Estimates from a network trained on simulations for real and hypothetical materials (not calculations).

Crystal	Symmetry	Case	Theory	E_vac − E_CBM [eV]
Ba3CdO4	Pmn21	(100) surface, from the bulk band edges	ML-r2SCAN meta-GGA	1.37
GeS (germanium(II) sulfide)	Pca21	(100) surface, from the bulk band edges	ML-r²SCAN+rVV10	3.69
Bi2AlTe2BrCl4	P-1	(101) surface, from the bulk band edges	ML-HSE06 hybrid DFT	5.11
Rb2LiAlF6	R-3m	(01-12) surface, from the bulk band edges	ML-HSE06 hybrid DFT	-1.38
V2O5	P321	(10-10) surface, from the bulk band edges	ML-HSE06 hybrid DFT	6.44
Sr3Ge4P6	P21/m	(10-2) surface, from the bulk band edges	ML-HSE06 hybrid DFT	2.86
AlGa14Cu7Bi2Pt8O32	P-1	(1-11) surface, from the bulk band edges	ML-r2SCAN meta-GGA	4.09
BaFe3O(PO4)3	P21/m	(001) surface, from the bulk band edges	ML-r²SCAN+U	5.41
MgZnSe2	P-4m2	(001) surface, from the bulk band edges	ML-HSE06 hybrid DFT	3.55
SrC4O7	Pmn21	(110) surface, from the bulk band edges	ML-r2SCAN meta-GGA	3.22
Mg3SiO5	P4/ncc	(001) surface, from the bulk band edges	ML-HSE06 hybrid DFT	0.50
Mg2SnS4	I-42m	(100) surface, from the bulk band edges	ML-r²SCAN+rVV10	4.44
FrMg(CO3)F	P-62m	(10-10) surface, from the bulk band edges	ML-HSE06 hybrid DFT	0.19
TiTeO4	Cmmm	(111) surface, from the bulk band edges	ML-r²SCAN+U	4.71
Bi2TeSe2	R-3m	(20-25) surface, from the bulk band edges	ML-HSE06 hybrid DFT	4.25
SbCrMoO6	Pna21	(110) surface, from the bulk band edges	ML-r²SCAN+U	5.14
Ni2Al2O5	Pna21	(001) surface, from the bulk band edges	ML-HSE06 hybrid DFT	2.83
LiScB12C2	P21/c	(10-2) surface, from the bulk band edges	ML-HSE06 hybrid DFT	2.85
LuLiSe2	C2/m	(11-2) surface, from the bulk band edges	ML-r²SCAN+U	3.32
Cs4N9S9	P-1	(100) surface, from the bulk band edges	ML-HSE06 hybrid DFT	2.74
Sr2NF (strontium nitride fluoride)	Fd-3m	(100) surface, from the bulk band edges	ML-HSE06 hybrid DFT	0.54
CeNH	F-43m	(100) surface, from the bulk band edges	ML-r2SCAN meta-GGA	2.91
AuBS2	P21	(10-1) surface, from the bulk band edges	ML-r2SCAN meta-GGA	4.28
BiScCrO6	P-31c	(11-24) surface, from the bulk band edges	ML-r2SCAN meta-GGA	6.17